These calculated values have been blurred a little, so none is exact

monoclinic ZrO2 in P2_1/c, nearest-neighbor Cl_{O}–V_{Zr} pair by approximate HSE06 (remark: Cl_O–v_Zr can rearrange into a lower defect; v_Zr can rearrange into a lower defect) -> binding energy of the complex ((Cl_{O}-V_{Zr})³⁻ from Cl_{O}¹⁺ + V_{Zr}⁴⁻, energy cost of separating the pair) 3.24 eV
GaN, nearest-neighbor Be_{Ga}–O_{N} pair by approximate HSE06 -> binding energy of the complex (EF at the VBM, energy cost of separating the pair) 0.31 eV